ML-r²SCAN+rVV10 predicts that B8H12N2O3 [P-1, no. 2] has a shear elastic modulus of 6 GPa.

ML-r2SCAN meta-GGA predicts that a (110) slab of Al4Cu4HgTe2Se7 [C2, no. 5] has a surface energy of 0.4 J m-2.

ML-r²SCAN+rVV10 gives amorphous Si44Ge41Ca15 oxide (remark: a learned potential made the glass) a ΔE_f of -2.5 eV per atom.

ML-r2SCAN meta-GGA gives InBi on AlN(10-10) an interfacial energy σ of 2.1 J m-2.

ML-r2SCAN meta-GGA gives amorphous Mg43Ba57 (remark: a learned potential made the glass; the modulus is about 15% above a fully relaxed glass's) a tensile modulus of 17 GPa.

ML-r2SCAN meta-GGA predicts that the dilute limit of Ni doping in elemental tantalum [Im-3m, no. 229] has a solution enthalpy referenced to the pure solute element of 0.2 eV.

ML-r²SCAN+D3 gives a-S88Si7Te5 (remark: a learned potential made the glass) an estimated electronic gap not counting tail states of 2.2 eV.

an ML model of a dielectric-dependent hybrid with spin–orbit coupling predicts that the β-Al0.75In0.25GaO3–β-Al1.25Ga0.75O3 heterointerface, coherently strained to (010)-oriented β-AlGaO3 (remark: this method failed a lab check) has a ΔE_c (β-Al1.25Ga0.75O3 relative to β-Al0.75In0.25GaO3) of 0.9 eV.

ML-r2SCAN meta-GGA predicts that Sr2Mo3WO14 [P-1] (remark: without LO-TO splitting) has a highest phonon wavenumber at q = 0 (without LO–TO splitting) of 977 cm^-1.

ML-r²SCAN+rVV10 with HSE06 band edges predicts that Cd(0001) on LaScO3(100) (orthorhombic perovskite structure) has a φ_Bn of 2.3 eV.

ML-HSE06 hybrid DFT predicts that a (01-15) slab of sodium silver scandium sulfide NaAg3Sc4S8 [R-3m, no. 166] (from the bulk band edges) has an ionization energy of 5.7 eV.

ML-HSE06 with spin–orbit coupling gives the In0.0625Al0.9375N–Al0.3125Ga0.6875N heterointerface, coherently strained to (10−10)-oriented GaN (remark: this method failed a lab check) a ΔE_c (Al0.3125Ga0.6875N relative to In0.0625Al0.9375N) of -0.5 eV.

ML-r²SCAN+rVV10 gives Pm-3m ScPt(110) on R-3c Ga2O3(01-12) (remark: this method failed a lab check) an interface separation energy of 2.4 J m-2.

ML-r²SCAN with HSE06 band edges predicts that YSi on diamond(001) (remark: this method failed a lab check) has a φ_Bn of 4.3 eV.

ML-r²SCAN and r²SCAN+rVV10 gives ammonium tetrafluoroaluminate [P42/mbc, no. 135] a static dielectric constant ε_0 of 5.6.

ML-r2SCAN meta-GGA gives the interchange of one Al atom and one Nb atom in niobium aluminum carbide Nb5Al3C [P63/mcm, no. 193] (charge: 0) a formation energy of a close antisite pair of 2.3 eV.